Machine-learning estimates, not calculations

ML-estimated r2SCAN+rVV10 run on cubic YN(100) deposited on orthorhombic ZrO2(100) finished: work of separation = 1.8 J/m²